crystal; space group; theory; remark; result
RuNb on amorphous SiO2; -; ML-r2SCAN; a learned potential made the glass; unrelaxed work of adhesion 1.68 J m-2
amorphous Zn69Zr31 oxide; -; ML-r2SCAN+rVV10; a learned potential made the glass; formation energy E_f -2.37 eV atom⁻¹
Sr (111) bonded to CdF2 (111); -; ML-r2SCAN+rVV10 with HSE06 band edges; -; n-type Schottky barrier height -0.13 eV
trigonal In2NiSb3; No. 143; ML-r2SCAN+rVV10; -; B0 63 GPa
tetragonal GeNi5Te2; No. 139; ML-r2SCAN+rVV10; -; E_form -0.24 eV atom⁻¹
AlSc/HfO2; -; ML-r2SCAN; a learned potential made the glass; unrelaxed work of adhesion 3.25 J m-2
CsK2AgO2; I4/mmm; ML-r2SCAN+rVV10; -; me* 0.84 m₀
P6/mmm TaB2 (10-11) with a Fm-3m TiN (100) overlayer; -; ML-r2SCAN+rVV10; this method failed a lab check; work of separation 1.81 J m-2